Formula & Space group & Method & Lowest plasma frequency [eV] \\
\hline
Ni5Sr2Al & I4/mmm & ML-r²SCAN & 1.90 \\
tetragonal Ca$_{7}$CuIr$_{7}$Ni$_{3}$Si$_{6}$ & I-4m2 & ML-r²SCAN & 1.31 \\